Estimates, from a fitted model

ML-estimated elastic modulus E [GPa]:
Cd2Co3Fe is 130
Al2BaSm2O7 is 239
Tb0.01Sb2Cd2.99 is 34.3
Hf0.7Nb0.3B2 is 556
H4O6Si3B2 is 31.6
Ni3Ge4 is 161
HfTi4C4O is 413
Hg2ScZr is 113